Estimated by a model fitted to DFT

{"formula": "HfTe2(0001) [P-3m1] deposited on WSe2(0001) [P63/mmc]", "xc": "ML-predicted r²SCAN+rVV10", "remark": "this method failed a lab check: work of separation", "work of separation [J/m²]": 0.3}
{"formula": "P4/mmm MnPd(110) on F-43m BN(110)", "xc": "ML-predicted r²SCAN+rVV10", "remark": "this method failed a lab check: work of separation", "work of separation [J/m²]": 1.87}
{"formula": "NdAlO3(01-12) [R-3c] deposited on La2Sn2O7(100) [Fd-3m]", "xc": "ML-predicted r²SCAN+rVV10", "work of separation [J/m²]": 3.17}
{"formula": "Cu(100) [Fm-3m] deposited on TiC(100) [Fm-3m]", "xc": "ML-predicted r²SCAN+rVV10", "work of separation [J/m²]": 2.44}
{"formula": "Ti5Si4(100) [P41212] deposited on Ta3B2(100) [P4/mbm]", "xc": "ML-predicted r²SCAN+rVV10", "work of separation [J/m²]": 4.89}
{"formula": "LaP(100) [Fm-3m] deposited on PrOI(001) [P4/nmm]", "xc": "ML-predicted r²SCAN+rVV10", "work of separation [J/m²]": 0.35}
{"formula": "Fm-3m ThN(111) on F-43m SiC(110)", "xc": "ML-predicted r²SCAN+rVV10", "remark": "this method failed a lab check: work of separation", "work of separation [J/m²]": 3.65}
{"formula": "CaSnO3(001) [Pnma] deposited on CoF2(100) [P42/mnm]", "xc": "ML-predicted r²SCAN+rVV10", "work of separation [J/m²]": 2.06}